Calculated results with some random noise added

cubic copper(I) oxide (Cu2O) in Pn-3m, Cl at the O position complexed with interstitial H by approximate HSE → (1-/0) charge transition level above the VBM 1.42 eV